Machine-learning estimates, not calculations

Q: What does ML-predicted r²SCAN+rVV10 give for NbP(103) on top of Cu3Al(001)?
A: The work of separation is 2.3 J m-2.

Q: What does ML-predicted r²SCAN+rVV10 give for NbP(101) on top of InP(110) (remark: this method failed a lab check: work of separation)?
A: The work of separation is 1.9 J m-2.

Q: What does ML-predicted r²SCAN+rVV10 give for Pt(110) on top of NbRh3(111)?
A: The work of separation is 4.4 J m-2.

Task: estimate the ML-predicted r²SCAN+rVV10 result for PdCu3(100) on top of NiTiO3(0001) (remark: this method failed a lab check: work of separation).
Answer: work of separation 1.6 J m-2